Surrogate-model predictions for possibly hypothetical materials:

At the ML-HSE level, Al on Sn's site in Tl4SnO8 [C2/m] (remark: further charges may be stable) shows a transition level above valence band (+1/0) of 0.6 eV.
According to ML-RPBE, the (112) surface plane of NbWAl6 [P4/mmm] has an adsorption energy of O by RPBE of -1.4 eV.
At the ML-r²SCAN level, the (10-14) surface of YZrRu7 [R-3m] shows a surface energy of 2.3 J/m².
At the ML-r²SCAN level, amorphous 98SiO2-2Al2O3 (mol%) (remark: a learned potential made the glass) shows a formation energy of -2.9 eV/atom.
According to ML-r²SCAN, the (001) surface of SbBiSn4 [P21] has a surface energy of 0.4 J/m².
According to ML-r²SCAN, MgBe2Ga2SiTe4Se4 [P3] has an electronic permittivity by r2SCAN of 6.9.
At the ML-r²SCAN level, HfZr2Cu2Pd2Si4 [Pm] shows a formation energy of -0.7 eV per atom.
At the ML-r2SCAN on a learned potential's paths level, Vac_{O} migration in calcium ferrite-type strontium scandate (ion charge: -2, path: the easiest) shows a migration barrier of 0.7 eV.
At the ML-r2SCAN on a learned potential's paths level, Ru_{i} migration in ScRuB2 [Pnma] (path: the easiest) shows a migration barrier of 0.7 eV.
According to ML-RPBE, the (0001) surface plane of MnCr3V2C2 [P3m1] has an adsorption energy of H by RPBE of -0.9 eV.
At the ML-r2SCAN+rVV10 level, amorphous P0.97Ca0.03O0.351N1.403 (remark: a learned potential made the glass) shows a Young's modulus of 150 GPa.
According to ML-r²SCAN, Ca3Ag2Hg3Cl10 [C2/m] has a formation energy of -1.6 eV per atom.